crystal	method	remark	Young's modulus of elasticity [GPa]
a-SiHfOxNy (Si:Hf = 76:24, O:N = 50:50)	ML-r2SCAN+rVV10	a learned potential made the glass	150
a-BGeOxNy (B:Ge = 93:7, O:N = 82:18)	ML-r2SCAN+rVV10	a learned potential made the glass	48.0
a-Ge0.17Te0.17Se0.3S0.36	ML-r2SCAN+rVV10	a learned potential made the glass	14.2
a-HfOxNy (O:N = 71:29)	ML-r2SCAN+rVV10	a learned potential made the glass	163